Surrogate-model predictions

With ML-predicted r2SCAN+rVV10, we obtain for P4/mmm SrNb4O6(001) on P6222 NbGe2(10-10) a W_sep of 1.62 J/m². Calculations on ScSb (100) (Fm-3m) on top of VH2 (110) (Fm-3m) with ML-predicted r2SCAN+rVV10 yield a W_sep of 1.73 J/m². Calculations on LaCd (111) (Pm-3m) on top of Sr2Ru3O10 (100) (C2/m) with ML-predicted r2SCAN+rVV10 yield a W_sep of 4.18 J/m². Calculations on Ho (0001) (P63/mmc) on top of TaAs (101) (I41md) with ML-predicted r2SCAN+rVV10 yield a W_sep of 3.75 J/m². With ML-predicted r2SCAN+rVV10, we obtain for Pm-3m PrCd(100) on Cmc21 HfGeTe4(010) (remark: this method failed a lab check: work of separation) a W_sep of 1.85 J/m². With ML-predicted r2SCAN+rVV10, we obtain for TmIn3 (110) (Pm-3m) on top of YNi2 (110) (Fd-3m) a W_sep of 2.93 J/m². Calculations on CuAu3 (110) (Pm-3m) on top of Sr2Nb2O7 (010) (Cmc21) with ML-predicted r2SCAN+rVV10 (remark: this method failed a lab check: work of separation) yield a W_sep of 1.02 J/m². With ML-predicted r2SCAN+rVV10, we obtain for CsAuCl3 (001) (I4/mmm) on top of Cs2ZrCl6 (100) (Fm-3m) a W_sep of 0.46 J/m². Calculations on GeTe (100) (Fm-3m) on top of MnO2 (100) (P42/mnm) with ML-predicted r2SCAN+rVV10 yield a W_sep of 0.96 J/m². With ML-predicted r2SCAN+rVV10, we obtain for LaZn (100) (Pm-3m) on top of BaAgP (0001) (P63/mmc) (remark: this method failed a lab check: work of separation) a W_sep of 0.82 J/m². With ML-predicted r2SCAN+rVV10, we obtain for Ni2B (110) (I4/mcm) on top of PdCoO2 (01-15) (R-3m) a W_sep of 3.53 J/m². With ML-predicted r2SCAN+rVV10, we obtain for Nd2O3 (0001) (P-3m1) on top of BaO2H2 (001) (P21/c) a W_sep of 1.02 J/m².